Task: estimate the ML-r2SCAN+rVV10 result for KNd₆PaGe₃PdSe₁₇ [Cmcm, #63] (temperature: 300).
Answer: Tr(κL)/3 of the isotopically pure material at 300 K (BTE, r2SCAN functional) 0.6 W m-1 K-1

Task: estimate the ML-HSE result for C₂H₂CuN₃ [P1̄, #2].
Answer: estimated E_gap 3.7 eV

Task: estimate the ML-r2SCAN+rVV10 result for the (010) surface plane of La₄NiAs₂C [Amm2, #38].
Answer: surface energy γ 1.0 J/m^2

Q: What does an ML model of a dielectric-dependent hybrid + spin-orbit coupling give for the yttrium scandate/Ba₀.₅Sr₀.₅Zr₀.₂₅Sn₀.₇₅O₃ heterojunction (substrate: KNbO₃(001)) (remark: this method failed a lab check)?
A: The conduction-band offset (Ba₀.₅Sr₀.₅Zr₀.₂₅Sn₀.₇₅O₃ minus YScO₃) is -1.9 eV.

Q: What does ML-r2SCAN+rVV10 give for cubic Mo₃Ge (110) deposited on pyrochlore bismuth iridate (110), lattice match 3 (remark: this method failed a lab check)?
A: The interfacial work of separation is 4.2 J/m^2.

Task: estimate the ML-r2SCAN with HSE06 band edges result for platinum silicide/Ga₂AsSb (110) (remark: this method failed a lab check).
Answer: Ec − EF at the interface 0.2 eV

Q: What does ML-r²SCAN give for P-Cu glass (15 at.% Cu, balance P) (remark: a learned potential made the glass)?
A: The density (d) is 3.6 g/cm^3.

Q: What does ML-r2SCAN with HSE06's shift give for Ge-Se-Sb-Te glass (39 at.% Se, 13 at.% Sb and 9 at.% Te, balance Ge) (remark: a learned potential made the glass; this method failed a lab check)?
A: The estimated optical band gap Eg from the Tauc plot is 0.7 eV.

Task: estimate the ML-DD-RSH-CAM result for a Si_{S} center in SiAsS₈ [Amm2, #38] (remark: further charges may be stable).
Answer: donor level (0/+) above Ev 1.2 eV

Task: estimate the ML-r²SCAN result for the (102) surface of Zr5V5Si6 [Amm2].
Answer: work function 3.9 eV

Q: What does ML-r²SCAN give for Ni2PtGe [Fm-3m] (remark: without LO-TO splitting)?
A: The highest optical phonon frequency at Γ is 225 cm^-1.

Q: What does ML-r²SCAN give for amorphous Zn77In12Ca11 oxide (remark: a learned potential made the glass)?
A: The DC dielectric constant is 13.

Q: What does ML-r²SCAN give for a-Al₂O₃ covered by crystalline OsTa (remark: a learned potential made the glass; this method failed a lab check)?
A: The effective metal work function is 4.3 eV.

Task: estimate the ML-HSE result for CaMgZrF₈ [I4̄, #82].
Answer: estimated E_gap 8.7 eV

Task: estimate the ML-r²SCAN result for amorphous Mg55B45 oxide (remark: a learned potential made the glass).
Answer: DC dielectric constant 7.4

Task: estimate the ML-r2SCAN+rVV10 result for the interface between sodium (110) and Ti-terminated titanium diboride (0001) (remark: this method failed a lab check).
Answer: interfacial work of separation 1.4 J/m^2

Task: estimate the ML-r²SCAN result for the (010) surface of SrDy(SO4)2·H2O [P21/c] (from the bulk band edges) (remark: 4f levels left out).
Answer: ionization energy 7.0 eV

Task: estimate the ML-r²SCAN result for Zr16CrFe7N8 [Pnma].
Answer: mean linear CTE at 300 K 7 ppm/K

Task: estimate the ML model of the study of a defect (r2SCAN, against HSE06's band edges) result for a Hfᵢ center in Zn₂GaO₂N [Cmc2₁, #36] (remark: further charges may be stable).
Answer: mid-gap defect formation energy in the most favourable chemical-potential limit 3.9 eV

Task: estimate the ML-r2SCAN+rVV10 result for tantalum yttrium oxide glass (Ta₀.₆₃Y₀.₃₇O₂.₁₃) (remark: a learned potential made the glass).
Answer: density (d) 7.1 g/cm^3

Q: What does ML-r2SCAN+rVV10 give for hexagonal NdGa₂ (0001) deposited on γ′-Cu₃Al (100) (remark: this method failed a lab check)?
A: The interfacial work of separation is 2.7 J/m^2.

Q: What does ML-r²SCAN give for Tl in Ru at 750 K?
A: The grain boundary segregation free energy is -1.0 eV.

Task: estimate the ML-r²SCAN result for Hf14Co15Sb7As [P-42m] (remark: without LO-TO splitting).
Answer: highest optical phonon frequency at Γ 264 cm^-1

Q: What does ML-HSE give for the (113) surface of Gd(SH)S [P21/m] (from the bulk band edges)?
A: The ionization energy is 6.1 eV.

Task: estimate the ML-HSEsol result for MgCsInS₃ [R3m, #160].
Answer: electronic dielectric constant 4.5

Q: What does ML-r²SCAN give for CaAuGd₃ [I4mm, #107]?
A: The modulus of rigidity is 20 GPa.

Q: What does ML-HSE06 + spin-orbit coupling give for the In₀.₂₅Ga₀.₇₅As₀.₁₈₇₅Sb₀.₈₁₂₅/In₀.₈₇₅Al₀.₁₂₅As₀.₈₇₅Sb₀.₁₂₅ heterojunction (substrate: InAs(001)) (remark: this method failed a lab check)?
A: The conduction-band offset (In₀.₈₇₅Al₀.₁₂₅As₀.₈₇₅Sb₀.₁₂₅ minus In₀.₂₅Ga₀.₇₅As₀.₁₈₇₅Sb₀.₈₁₂₅) is -0.5 eV.

Q: What does ML-r²SCAN give for a dilute Ir dopant in hafnium [P6₃/mmc, #194]?
A: The heat of solution with respect to the pure elemental solute is -0.4 eV.

Task: estimate the ML-HSE result for the (010) surface plane of PH₂F₃ [Cmc2₁, #36] (from the bulk band edges).
Answer: ionization energy 9.1 eV

Task: estimate the ML-r²SCAN result for Ba₄Hf₃O₁₀ [I4/mmm, #139] (temperature: 300).
Answer: Tr(κL)/3 of the isotopically pure material at 300 K (BTE, r2SCAN functional) 4 W m-1 K-1

Q: What does ML-r2SCAN+rVV10 give for single-layer gallium(II) sulfide on a tantalum nitride (110) electrode?
A: The unrelaxed interfacial cleavage energy is 2.8 J/m^2.

Task: estimate the ML-r²SCAN result for the (11-1) surface of AgPdTeO6 [C2/c].
Answer: surface energy γ 0.9 J/m^2